Surrogate-model predictions for real and hypothetical materials:

ML-r2SCAN+rVV10 with HSE06 band edges predicts that cubic SnF3(100) with a rhombohedral RbHoO2(10-14) overlayer (remark: 4f levels left out) has a valence band discontinuity ΔE_v (positive if higher in RbHoO2) of 0.75 eV. ML-r2SCAN+rVV10 with HSE06 band edges predicts that hexagonal K3P(0001) with a rhombohedral RbTmO2(0001) overlayer (remark: 4f levels left out) has a valence band discontinuity ΔE_v (positive if higher in RbTmO2) of -2.12 eV. ML-r2SCAN+rVV10 with HSE06 band edges gives tetragonal CuGaS2(110) with a hexagonal GaN(10-10) overlayer, lattice match 2 a valence band discontinuity ΔE_v (positive if higher in GaN) of -1.04 eV. ML-r2SCAN+rVV10 with HSE06 band edges predicts that R-3m NaHoS2(10-14) on I-42d CuInSe2(101) (remark: 4f levels left out) has a valence band discontinuity ΔE_v (positive if higher in NaHoS2) of -1.06 eV. ML-r2SCAN+rVV10 with HSE06 band edges predicts that orthorhombic TlF(100) with a zinc-blende AlSb(110) overlayer has a valence band discontinuity ΔE_v (positive if higher in AlSb) of 1.31 eV. ML-r2SCAN+rVV10 with HSE06 band edges predicts that orthorhombic KCuO2(010) with a cubic ZnAl2O4(111) overlayer has a valence band discontinuity ΔE_v (positive if higher in ZnAl2O4) of 0.95 eV. ML-r2SCAN+rVV10 with HSE06 band edges predicts that P-3m1 HfSe2(0001) on I4/mmm Ba2SnO4(001) has a valence band discontinuity ΔE_v (positive if higher in HfSe2) of 0.06 eV. ML-r2SCAN+rVV10 with HSE06 band edges predicts that R-3m TlBiS2(01-12) on P63/mmc MoTe2(0001), fit 2 has a valence band discontinuity ΔE_v (positive if higher in TlBiS2) of 0.14 eV.